Surrogate-model predictions

With ML-HSE06, we obtain for the silicon vacancy beside germanium in place of one carbon atom in 4H-SiC an energy lowering upon pairing, Ge_C(+1) + v_Si(0) → Ge_C–v_Si(+1) of 3.35 eV. With ML-HSE06, we obtain for P on Zr's site next to Si on Zr's site in monoclinic ZrO2 in P21/c a binding energy (Fermi level at the conduction band's bottom) of -0.02 eV. Calculations on the C_O-S_O complex in HfO2 in Pca21 with estimated HSE06 (remark: shallow levels aren't counted) yield a transition level above valence band (+2/+1) of 3.03 eV.